{"compound": "monoclinic Si₄Sn₂Te₇(111)", "space_group": "P2₁, #4", "method": "ML-r²SCAN+D4", "ionization potential (IP) [eV]": 5.04}
{"compound": "orthorhombic AlNSZn(101)", "space_group": "Pnnm, #58", "method": "ML-r2SCAN", "ionization potential (IP) [eV]": 5.86}
{"compound": "trigonal La₂O₃(0001)", "space_group": "P3̄m1, #164", "method": "ML-r2SCAN", "ionization potential (IP) [eV]": 5.64}
{"compound": "Ac3O4Br", "space_group": "Cmcm", "system": "(130) surface", "method": "ML-r2SCAN", "ionization potential (IP) [eV]": 4.25}
{"compound": "Al3O3(PO4)", "space_group": "R3m", "system": "(0001) surface", "method": "ML-r2SCAN", "ionization potential (IP) [eV]": 7.92}
{"compound": "tetragonal BiO₁₀TaTi₃(100)", "space_group": "I4₁/amd, #141", "method": "ML-r2SCAN", "ionization potential (IP) [eV]": 7.03}
{"compound": "Ag2MgSnTe4", "space_group": "I-42m", "system": "(001) surface", "method": "ML-r²SCAN+rVV10", "ionization potential (IP) [eV]": 5.22}
{"compound": "orthorhombic BaCu₂GeS₄(001)", "space_group": "I222, #23", "method": "ML-r2SCAN", "ionization potential (IP) [eV]": 5.12}
{"compound": "rhombohedral Ba₂O₆TeW(112̄0)", "space_group": "R3m, #160", "method": "ML-r2SCAN", "ionization potential (IP) [eV]": 4.99}
{"compound": "orthorhombic As₂O₅Te(100)", "space_group": "Cmcm, #63", "method": "ML-r²SCAN+D4", "ionization potential (IP) [eV]": 6.06}
{"compound": "tetragonal InLiO₂(100)", "space_group": "P4₁2₁2, #92", "method": "ML-r2SCAN", "ionization potential (IP) [eV]": 5.90}
{"compound": "rhombohedral CrInO₃(011̄2)", "space_group": "R3c, #161", "method": "ML-r2SCAN", "ionization potential (IP) [eV]": 5.08}
{"compound": "triclinic Ga₃MnO₆(110)", "space_group": "P1, #1", "method": "ML-r²SCAN+U", "ionization potential (IP) [eV]": 6.06}
{"compound": "monoclinic HfMgN₃Y(131)", "space_group": "C2/m, #12", "method": "ML-r2SCAN", "ionization potential (IP) [eV]": 3.67}
{"compound": "orthorhombic Ge₄MgRb₂(110)", "space_group": "Cmcm, #63", "method": "ML-r2SCAN", "ionization potential (IP) [eV]": 2.88}
{"compound": "Fr2MgH4", "space_group": "P21/m", "system": "(10-1) surface", "method": "ML-r2SCAN", "ionization potential (IP) [eV]": 4.07}
{"compound": "monoclinic CuTe₃TiTl(100)", "space_group": "P2₁/m, #11", "method": "ML-r2SCAN", "ionization potential (IP) [eV]": 3.79}
{"compound": "Rb2GeAs2", "space_group": "Ibam", "system": "(010) surface", "method": "ML-r2SCAN", "ionization potential (IP) [eV]": 2.68}
{"compound": "orthorhombic O₅SeZr(100)", "space_group": "Pnma, #62", "method": "ML-r2SCAN", "ionization potential (IP) [eV]": 8.36}
{"compound": "monoclinic HgLiS(201)", "space_group": "C2/m, #12", "method": "ML-r2SCAN", "ionization potential (IP) [eV]": 5.42}
{"compound": "monoclinic BaHfO₄Rb₂(010)", "space_group": "P2/c, #13", "method": "ML-r2SCAN", "ionization potential (IP) [eV]": 2.91}
{"compound": "monoclinic Cs₂I₅Li₂Na(201̄)", "space_group": "C2/m, #12", "method": "ML-r²SCAN+rVV10", "ionization potential (IP) [eV]": 5.75}
{"compound": "SMoO5", "space_group": "P4/n", "system": "(111) surface", "method": "ML-r²SCAN+U+rVV10", "ionization potential (IP) [eV]": 7.08}
{"compound": "C12H10O4S2", "space_group": "P-1", "system": "(1-10) surface", "method": "ML-r2SCAN", "ionization potential (IP) [eV]": 5.43}
{"compound": "CsNbB2O6", "space_group": "Pna21", "system": "(100) surface", "method": "ML-r2SCAN", "ionization potential (IP) [eV]": 6.35}
{"compound": "monoclinic O₅RuTi₂(010)", "space_group": "Cc, #9", "method": "ML-r2SCAN", "ionization potential (IP) [eV]": 4.96}
{"compound": "monoclinic F₂O₂Se(110)", "space_group": "P2₁/c, #14", "method": "ML-r²SCAN+rVV10", "ionization potential (IP) [eV]": 9.73}
{"compound": "monoclinic Li₂O₃Ti(101)", "space_group": "C2/c, #15", "method": "ML-r2SCAN", "ionization potential (IP) [eV]": 6.19}
{"compound": "rhombohedral GaPTeZn(112̄0)", "space_group": "R3m, #160", "method": "ML-r2SCAN", "ionization potential (IP) [eV]": 5.32}
{"compound": "tetragonal AgCu₂TaTe₄(001)", "space_group": "P4̄2m, #111", "method": "ML-r²SCAN+rVV10", "ionization potential (IP) [eV]": 4.41}
{"compound": "triclinic O₅SSrV₂(101̄)", "space_group": "P1̄, #2", "method": "ML-r2SCAN", "ionization potential (IP) [eV]": 5.75}
{"compound": "orthorhombic MgO₄Sc₂(130)", "space_group": "Cmcm, #63", "method": "ML-r2SCAN", "ionization potential (IP) [eV]": 5.30}